Estimated by a model fitted to DFT

Calculations on R-3c AlF3(0001) on P-3m1 CaMg2Bi2(0001) with ML-r2SCAN+rVV10 yield a W_sep of 1.14 J/m².
With ML-r2SCAN+rVV10, we obtain for Al3Sc(111) on HfSiO4(101) (zircon structure) (remark: this method failed a lab check: a work of adhesion's change between two substrates) a W_sep of 1.54 J/m².
With ML-r2SCAN+rVV10, we obtain for Fm3̄m Pb (100)/P6₃/mcm Hf₅Si₃ (101̄0) a W_sep of 2.23 J/m².
Calculations on P6₃/mmc PtSn (101̄0)/P2₁2₁2 Pd₇Se₄ (110) with ML-r2SCAN+rVV10 yield a W_sep of 2.01 J/m².
With ML-r2SCAN+rVV10, we obtain for C2/c ZnSiO₃ (100)/P3̄m1 Pr₂O₃ (0001) a W_sep of 1.41 J/m².
With ML-r2SCAN+rVV10, we obtain for Fm3̄m Ag (110)/I4₁/amd Sn (110) a W_sep of 1.83 J/m².
Calculations on Pm3̄m VRh₃ (111)/Fm3̄m RbCl (100) with ML-r2SCAN+rVV10 (remark: this method failed a lab check: work of separation) yield a W_sep of 0.57 J/m².
With ML-r2SCAN+rVV10, we obtain for Im3̄m Na (111)/Pnma LaYO₃ (110) (remark: this method failed a lab check: work of separation) a W_sep of 0.77 J/m².
With ML-r2SCAN+rVV10, we obtain for P3̄m1 ZrSe₂ (0001)/Fm3̄m Rb₂O (100) a W_sep of 0.49 J/m².
With ML-r2SCAN+rVV10, we obtain for Im3̄m W (100)/I4̄2d CdSiAs₂ (110) (remark: this method failed a lab check: work of separation) a W_sep of 3.35 J/m².
Calculations on Fm3̄m LiBr (100)/C2/m PaOBr₃ (101̄) with ML-r2SCAN+rVV10 yield a W_sep of 0.17 J/m².
Calculations on I4/mmm Bi₂O₂Se (103)/Fm3̄m Rb₂Te (110) with ML-r2SCAN+rVV10 yield a W_sep of 0.51 J/m².
With ML-r2SCAN+rVV10, we obtain for C2/m Nb2Se(001) on I4/mmm In(101) a W_sep of 1.08 J/m².
Calculations on I4̄2d ZnGeAs₂ (100)/I4mm Pb₂ZrTiO₆ (110) [perovskite (100)] with ML-r2SCAN+rVV10 yield a W_sep of 1.23 J/m².
With ML-r2SCAN+rVV10, we obtain for Fm3̄m Cs₂SnCl₆ (110)/Immm RbO (001) a W_sep of 0.22 J/m².
Calculations on Pm3̄m YMg (110)/Fm3̄m ScB₁₂ (111) with ML-r2SCAN+rVV10 yield a W_sep of 4.7 J/m².
With ML-r2SCAN+rVV10, we obtain for P63/mmc TiSe(10-10) on P41212 Ti5Si4(001) a W_sep of 2.61 J/m².
With ML-r2SCAN+rVV10, we obtain for R3̄m Tl₂O (0001)/6H SiC (0001)A a W_sep of 0.87 J/m².
With ML-r2SCAN+rVV10, we obtain for the Al (111)/B-terminated W₂B (001) interface (remark: this method has passed no lab check, and failed one on pairs that react) a W_sep of 2.97 J/m².
With ML-r2SCAN+rVV10, we obtain for Fm-3m Rh2P(111) on Ccce AuSn4(010) a W_sep of 1.86 J/m².
With ML-r2SCAN+rVV10, we obtain for P6/mmm SrAg₅ (101̄0)/Pm3̄m TiIr₃ (111) a W_sep of 2.67 J/m².
With ML-r2SCAN+rVV10, we obtain for 6H SiC (0001)B/P6₃/mmc LiO (0001) a W_sep of 4.86 J/m².
With ML-r2SCAN+rVV10, we obtain for Pm3̄m PdCu₃ (110)/P6/mmm LaCu₂ (0001) a W_sep of 3.5 J/m².
Calculations on P2₁/m Nb₂Se₃ (101̄)/Fm3̄m Pb (110) with ML-r2SCAN+rVV10 yield a W_sep of 0.62 J/m².